ML-DFT (r2SCAN) gives amorphous FeZrNiAl (atomic ratio Fe:Zr:Ni:Al = 59:25:12:4) (remark: a learned potential made the glass; the modulus is about 15% above a fully relaxed glass's) a modulus of elasticity of 112 GPa.
ML-r2SCAN+rVV10 predicts that amorphous Si–Nb–Al–O–N (30.1 at.% Si, 5.3 at.% Nb, 2.3 at.% Al, 33.7 at.% O and 28.7 at.% N) (remark: a learned potential made the glass) has a modulus of elasticity of 145 GPa.
ML-r2SCAN+rVV10 gives amorphous Hf26.4Sc8.3O65.3 (remark: a learned potential made the glass) a modulus of elasticity of 148 GPa.
ML-r2SCAN+rVV10 gives amorphous BN:H (39 at.% B, 16 at.% N and 45 at.% H, 1.966 g/cm3) (remark: a learned potential made the glass) a modulus of elasticity of 167 GPa.
ML-r2SCAN+rVV10 predicts that amorphous Lu33La27Ta21Ti19 oxide (remark: a learned potential made the glass) has a modulus of elasticity of 101 GPa.
ML-r2SCAN+rVV10 predicts that amorphous Ti18.8Hf10.6Lu4.8O65.9 (remark: a learned potential made the glass) has a modulus of elasticity of 129 GPa.
ML-r2SCAN+rVV10 predicts that amorphous AlSnH (atomic ratio Al:Sn:H = 55:23:22, 2.258 g/cm3) (remark: a learned potential made the glass) has a modulus of elasticity of 78 GPa.
ML-r2SCAN+rVV10 gives amorphous Al26.8Si8.7Hf2.3O62.2 (remark: a learned potential made the glass) a modulus of elasticity of 131 GPa.
ML-r2SCAN+rVV10 predicts that amorphous FeSiOH (atomic ratio Fe:Si:O:H = 22:7:8:63, 1.908 g/cm3) (remark: a learned potential made the glass) has a modulus of elasticity of 81 GPa.
ML-r2SCAN+rVV10 gives amorphous Si61Co26Ge13 oxide (remark: a learned potential made the glass) a modulus of elasticity of 60 GPa.
ML-DFT (r2SCAN) gives amorphous FeNiHf (atomic ratio Fe:Ni:Hf = 82:10:8) (remark: a learned potential made the glass; the modulus is about 15% above a fully relaxed glass's) a modulus of elasticity of 140 GPa.
ML-r2SCAN+rVV10 predicts that amorphous HfTeSe (atomic ratio Hf:Te:Se = 33:5:62) (remark: a learned potential made the glass) has a modulus of elasticity of 47.0 GPa.